Estimates for ideal, clean interfaces

crystal & method & work of interfacial separation [J/m2] \\
\hline
orthorhombic RuB2 (100)/hexagonal ScTe (10-10) interface & ML-estimated r²SCAN+rVV10 & 1.17 \\